# Output of a DFT surrogate for real and hypothetical materials (not first-principles results)

MnZnSe2 (Pmn21); ML-r2SCAN+rVV10 (remark: without LO-TO splitting); ω_max(Γ) 240 cm-1
Pd5Al3 (Cmmm); ML-r2SCAN meta-GGA (remark: without LO-TO splitting); ω_max(Γ) 318 cm-1
CrNaO6Ti2 (I-42m, #121); ML-r2SCAN+U (remark: without LO-TO splitting); ω_max(Γ) 771 cm-1
pyrochlore In2Ir2O7; ML-r2SCANh (remark: without LO-TO splitting); ω_max(Γ) 771 cm-1
BaGe3S4 (Pm, #6); ML-r2SCAN+rVV10 (remark: without LO-TO splitting); ω_max(Γ) 364 cm-1
Te9Ti2 (I41/amd); ML-r2SCAN meta-GGA (remark: without LO-TO splitting); ω_max(Γ) 258 cm-1
As6CNi6PY7 (I4/mmm, #139); ML-r2SCAN meta-GGA (remark: without LO-TO splitting); ω_max(Γ) 544 cm-1
Ba13Bi11O36 (P-1, #2); ML-r2SCAN meta-GGA (remark: without LO-TO splitting); ω_max(Γ) 602 cm-1
Cs4GeSiS6 (P41); ML-r2SCAN+rVV10 (remark: without LO-TO splitting); ω_max(Γ) 544 cm-1
LaS3Sb (Pna2_1, #33); ML-r2SCANh (remark: without LO-TO splitting); ω_max(Γ) 338 cm-1
CdCu2SiTe4 (I-42m, #121); ML-r2SCANh (remark: without LO-TO splitting); ω_max(Γ) 357 cm-1
N2SrTi (Pmmn, #59); ML-r2SCAN meta-GGA (remark: without LO-TO splitting); ω_max(Γ) 835 cm-1
Cu2Ti2SnO8 (C2/m); ML-r2SCAN+U (remark: without LO-TO splitting); ω_max(Γ) 719 cm-1
Mg2Se3Sr (Immm, #71); ML-r2SCAN meta-GGA (remark: without LO-TO splitting); ω_max(Γ) 280 cm-1
Bi2Se2Te (R-3m, #166); ML-r2SCAN+rVV10 (remark: without LO-TO splitting); ω_max(Γ) 169 cm-1
Ag2Br6Mn (P-3, #147); ML-r2SCAN+U (remark: without LO-TO splitting); ω_max(Γ) 229 cm-1